amorphous scandium tantalum oxide (Ta/(Sc+Ta) = 0.2)
functional: ML-DFT-r2SCAN
remark: a learned potential made the glass
predicted E_gap (incl. tail states): 3.88 eV

monolayer SnS on Re(10-10)
functional: ML-r2SCAN+rVV10
unrelaxed work of separation W_sep: 3.11 J m⁻²

InV2C (space group P6_3/mmc)
functional: ML-DFT-r2SCAN
formation energy: -0.43 eV/atom

WNbMnO6 (space group P4_2nm), for T = 300 K
functional: ML-r2SCAN+U
k_L (no isotope scattering): 4.9 W/mK